# Surrogate-model predictions for materials that may not exist

Formula; Symmetry; Functional; Result
NbN(100) (Fm-3m)/AlN(10-10) (P63mc) interface, fit 2; -; ML-r2SCAN+rVV10; interface dipole -0.8 eV
triclinic Sc2Se5Sn; P1; ML-r2SCAN and r2SCAN+rVV10; sub-bandgap reflectance 0.24
orthorhombic Ag11Pt7TaY3; Immm; ML-r2SCAN meta-GGA; hyperbolic bandwidth 0.00 eV
Ga2SnSiAs4; I-4; ML-r2SCAN+rVV10 and r2SCAN; largest shear piezoelectric strain coefficient 7 pC/N